These calculated values have been blurred a little, so none is exact

Compound & Symmetry & Case & Theory & Remark & Result \\
\hline
wurtzite GaN & - & nearest-neighbour pair of a single P atom replacing N and the C-on-Ga substitution & approximate HSE06 & C_Ga–P_N(+1) can rearrange into a lower defect; C_Ga–P_N can rearrange into a lower defect & charge-neutral pair binding energy 1.45 eV \\
AlN & P63mc & Co in interstitial configuration [0], wurtzite, unpaired electrons: 1 & approximate HSE06 & The lowest form's or the saddle's largest moves, in the smaller cell and then in HSE06, add up to over 0.8 Å, so HSE06's value is less sure & long-range migration barrier (within the (0 0 1) plane) 0.68 eV \\
monoclinic HfO2 & - & one Cu atom in an interstitial position directly beside a single Lu atom replacing Hf & approximate HSE06 & - & binding energy (Fermi level at mid-gap) -0.05 eV \\
zircon, ZrSiO4 & - & nearest-neighbour pair of the N-on-O substitution and the La-on-Zr substitution & approximate HSE06 & La_Zr–N_O(+4) may not be converged; La_Zr–N_O(+3) may not be converged; the host may rearrange around La_Zr–N_O(+3); the host may rearrange around La_Zr–N_O(+4) & ε(+4/+3) referenced to the valence band edge 0.92 eV \\
α-quartz SiO2 & - & Al on Si's site next to S on O's site & approximate HSE06 & Al_Si–S_O(+3) may not be converged; S_O(+2) may not be converged; the host may rearrange around S_O(+2) & binding energy (Fermi level at the valence band's top) 4.17 eV \\
rutile SnO2 & - & complex of an aluminum atom occupying a tin site and a Ga_Sn substitution & approximate HSE06 & the host may rearrange around Al_Sn–Ga_Sn(0) & binding energy in the neutral charge state 1 eV \\
germanium & - & complex of substitutional P on the Ge sublattice and substitutional P on the Ge sublattice & approximate HSE06 & - & ε(+2/+1) − E_V 0.24 eV \\
bulk 2H-MoS2 & - & one Se atom in place of a host S atom next to an empty S lattice site & approximate HSE06 & Se_S–v_S(-1) has its parts in two layers; at or just beyond a band edge in HSE06 & charge transition level (-1/-2) below the conduction band minimum -0.26 eV \\
Al2O3 & R-3c & Ta migration by the interstitial mechanism, corundum, charge +2, unpaired electrons: 1 & approximate r2SCAN & - & energy barrier for diffusion (excluding formation) (along [0 0 1]) 2.93 eV \\
4H-SiC & - & Mg on the Si site next to substitutional Sc on the Si sublattice & approximate HSE06 & - & association energy for Mg_Si(-1) + Sc_Si(-1) → Mg_Si–Sc_Si(-2) -0.55 eV \\
β-Ga2O3 & - & nearest-neighbour pair of Cl occupying one O site and a single Ca atom replacing Ga & approximate HSE06 & - & distance of the +1/0 level below the conduction band 4.31 eV \\
MgO & Fm-3m & aluminum substituting for magnesium next to a missing magnesium atom & approximate HSE06 & - & thermodynamic charge transition level (+2/+1) from the valence band -0.09 eV \\
SiGe, ordered as zinc blende (the real alloy is random) & - & antimony atom occupying a silicon site next to a hydrogen interstitial & approximate HSE06 & Sb_Si–H_i(0) can rearrange into a lower defect; Sb_Si–H_i can rearrange into a lower defect & position of the +2/0 level above the VBM -0.19 eV \\
orthorhombic Si2N2O & - & F on O's site next to a vacancy of N & approximate HSE06 & F_O–v_N can rearrange into a lower defect; v_N can rearrange into a lower defect & binding energy evaluated at the conduction band's bottom -0.9 eV \\
tetragonal SrTiO3 & I4/mcm & La_Sr-V_Ti pair & approximate HSE06 & sensitive to the host's soft mode; the perfect host can distort, which the reference lacks; the host may rearrange around La_Sr–v_Ti(+1); La_Sr–v_Ti can rearrange into a lower defect; the host may rearrange around v_Ti(0); v_Ti can rearrange into a lower defect & binding energy (positive if they attract) (La_Sr(+1) + v_Ti(0) → La_Sr–v_Ti(+1)) 0.08 eV \\
zinc-blende InP & - & N_P-Zn_In complex & approximate HSE06 & at or just beyond a band edge in HSE06 & thermodynamic charge transition level (0/-1) from the valence band -0.38 eV \\
hexagonal GeO2 & - & N_O substitution paired with Si in place of one Ge atom & approximate HSE06 & - & transition level below conduction band (+1/0) 3.69 eV \\
monoclinic ZrO2 & - & C occupying one O site and an extra H atom between lattice sites side by side & approximate HSE06 & C_O–H_i(+5) may not be converged & ε(+5/+3) above the valence band maximum 2.48 eV \\
hafnon, HfSiO4 & - & complex of a La_Hf substitution and a H interstitial & approximate HSE06 & - & binding energy (positive if they attract) (Fermi level at the valence band's top) 0.13 eV \\
WSe2 & - & N_i(0), bulk 2H, unpaired electrons: 1 & approximate r2SCAN & - & rate-limiting migration barrier (within the (0 0 1) plane) 2.52 eV \\
Si-I & - & Zn on Si's site next to interstitial Cu & approximate HSE06 & - & transition level above valence band (+1/0) -0.08 eV \\
cubic diamond (C) & - & 1NN complex of P occupying one C site with Sn substituting for C & approximate HSE06 & P_C–Sn_C(-1) may not be converged & pair binding energy at total charge -1 -0.82 eV \\
bixbyite Sc2O3 & - & 1NN complex of the V_O defect with a vacancy on the Sc sublattice & approximate HSE06 & - & position of the -2/-3 level above the VBM 5.72 eV \\
BN & - & mobile interstitial Hf, q = +4, zinc-blende & approximate r2SCAN & - & activation energy for migration (in all three dimensions) 4.1 eV \\